Estimates, from a fitted model

For each compound: ML-estimated formation enthalpy [eV/atom]; ML-estimated modulus of rigidity [gigapascals]
EuRu (No. 221): -0.11 30.0
EuCoS3: -1.3 38.1
Cr4YbAu8: -0.18 42.3
ErSi2: -0.56 41.6
MgH8Br2O4: -1.3 11.6
SrIn12O19: -2.0 61
EuPt0.3Fe0.7: -0.31 17.7
Na8RuO6: -1.5 30.3